| Formula | Space group | Method | Result |
|---|---|---|---|
| Cu$_3$As | P6$_3$/mmc | ML-r2SCAN | plasma frequency 5.20 eV |
| Ga$_2$Co$_3$Er | P6/mmm | ML-r2SCAN | plasma frequency 3.00 eV |
| Re$_3$Tl$_7$Ti$_{21}$B$_{11}$ | Cccm | ML-r²SCAN, from the Fermi surface | mean plasma frequency 1.99 eV |
| Pt$_8$YCa$_7$Sr$_{16}$ | P$\bar{4}$m2 | ML-r2SCAN | plasma frequency 1.80 eV |